Properties predicted by machine learning (not calculations):

amorphous Ag28Sn6Te66 | ML-r2SCAN with HSE06's shift (remark: a learned potential made the glass; this method failed a lab check) | estimated Tauc gap energy ET 0.4 eV
non-crystalline Ga₀.₆₉Ti₀.₂₁Nb₀.₁Ox | ML-r2SCAN with HSE06's shift (remark: a learned potential made the glass; this method failed a lab check) | estimated Tauc gap energy ET 4.3 eV
amorphous Si91La9 oxynitride with 65% N | ML-r2SCAN with HSE06's shift (remark: a learned potential made the glass; this method failed a lab check) | estimated Tauc gap energy ET 4.8 eV
non-crystalline Al–Si–S (35 at.% Al, 18 at.% Si and 47 at.% S) | ML-r2SCAN with HSE06's shift (remark: a learned potential made the glass; this method failed a lab check) | estimated Tauc gap energy ET 2.4 eV
non-crystalline Si-Al-O-N (cation ratio Si:Al = 74:26, N/(N+O) = 0.45) | ML-r2SCAN with HSE06's shift (remark: a learned potential made the glass; this method failed a lab check) | estimated Tauc gap energy ET 5.3 eV
non-crystalline Zr–As–Se (24 at.% Zr, 21 at.% As and 55 at.% Se) | ML-r2SCAN with HSE06's shift (remark: a learned potential made the glass; this method failed a lab check) | estimated Tauc gap energy ET 1.6 eV
amorphous Si57Ca30B13 oxide | ML-r2SCAN with HSE06's shift (remark: a learned potential made the glass; this method failed a lab check) | estimated Tauc gap energy ET 6.7 eV
non-crystalline Mg₀.₅₇Ti₀.₃₄Ge₀.₀₉Ox | ML-r2SCAN with HSE06's shift (remark: a learned potential made the glass; this method failed a lab check) | estimated Tauc gap energy ET 4.5 eV
non-crystalline Ta₀.₆₇Y₀.₂₂Hf₀.₁₁Ox | ML-r2SCAN with HSE06's shift (remark: a learned potential made the glass; this method failed a lab check) | estimated Tauc gap energy ET 4.8 eV
amorphous Y58Ca17Si13Hf12 oxide | ML-r2SCAN with HSE06's shift (remark: a learned potential made the glass; this method failed a lab check) | estimated Tauc gap energy ET 5.5 eV
amorphous Nb64Y25Fe11 oxide | ML-r2SCAN with HSE06's shift (remark: a learned potential made the glass; this method failed a lab check) | estimated Tauc gap energy ET 4.2 eV
amorphous Hf81Zr19 oxynitride with 50% N | ML-r2SCAN with HSE06's shift (remark: a learned potential made the glass; this method failed a lab check) | estimated Tauc gap energy ET 3.1 eV
amorphous Ge13S16Te71 | ML-r2SCAN with HSE06's shift (remark: a learned potential made the glass; this method failed a lab check) | estimated Tauc gap energy ET 0.7 eV
non-crystalline Si₀.₆₉Al₀.₂₉B₀.₀₂Ox | ML-r2SCAN with HSE06's shift (remark: a learned potential made the glass; this method failed a lab check) | estimated Tauc gap energy ET 6.7 eV
non-crystalline Nb–Ge–Si–As (31 at.% Nb, 31 at.% Ge, 12 at.% Si and 26 at.% As) | ML-r2SCAN with HSE06's shift (remark: a learned potential made the glass; this method failed a lab check) | estimated Tauc gap energy ET 1.9 eV
non-crystalline HfSrOx (Hf:Sr = 96:4) | ML-r2SCAN with HSE06's shift (remark: a learned potential made the glass; this method failed a lab check) | estimated Tauc gap energy ET 5.5 eV
non-crystalline Zr₀.₆₆Al₀.₂₈Ta₀.₀₆Ox | ML-r2SCAN with HSE06's shift (remark: a learned potential made the glass; this method failed a lab check) | estimated Tauc gap energy ET 5.1 eV
non-crystalline B₀.₆₂La₀.₂₁Ti₀.₁₇Ox | ML-r2SCAN with HSE06's shift (remark: a learned potential made the glass; this method failed a lab check) | estimated Tauc gap energy ET 4.5 eV
amorphous Si88N12 oxynitride with 72% N | ML-r2SCAN with HSE06's shift (remark: a learned potential made the glass; this method failed a lab check) | estimated Tauc gap energy ET 4.6 eV
non-crystalline Hf–Ga–Ge–Se (34 at.% Hf, 22 at.% Ga, 10 at.% Ge and 34 at.% Se) | ML-r2SCAN with HSE06's shift (remark: a learned potential made the glass; this method failed a lab check) | estimated Tauc gap energy ET 2.0 eV
non-crystalline Si-Al-O-N (cation ratio Si:Al = 63:37, N/(N+O) = 0.1) | ML-r2SCAN with HSE06's shift (remark: a learned potential made the glass; this method failed a lab check) | estimated Tauc gap energy ET 6.1 eV
non-crystalline Ge–Si–As–S (47 at.% Ge, 5 at.% Si, 14 at.% As and 34 at.% S) | ML-r2SCAN with HSE06's shift (remark: a learned potential made the glass; this method failed a lab check) | estimated Tauc gap energy ET 0.7 eV
amorphous Ni79La13Sr8 oxynitride with 33% N | ML-r2SCAN with HSE06's shift (remark: a learned potential made the glass; this method failed a lab check) | estimated Tauc gap energy ET 3.0 eV
non-crystalline Ta-La-O-N (cation ratio Ta:La = 64:36, N/(N+O) = 0.28) | ML-r2SCAN with HSE06's shift (remark: a learned potential made the glass; this method failed a lab check) | estimated Tauc gap energy ET 3.7 eV